Surrogate-model predictions for materials that may not exist.

Sr6Ge2NS in Fm-3m, cubic by ML-r2SCAN+rVV10 → imaginary part of the dielectric constant due to interband transitions at 3 eV 8.9